Estimates for ideal, clean interfaces

estimated r2SCAN+rVV10 predicts that rhombohedral Sb(0001) on a W(100) (Im-3m) substrate has a work of separation of 2.77 J/m².
estimated r2SCAN+rVV10 predicts that cubic Bi2Ru2O7(110) on a cubic CdF2(110) substrate (remark: this method failed a lab check: work of separation) has a work of separation of 1.59 J/m².